Surrogate-model predictions

Crystal, Functional, W_sep [J/m2]
Pm-3m BaZrO3(100) on P-4m2 InGaP2(100) [zincblende (110)], ML-r2SCAN+rVV10, 0.77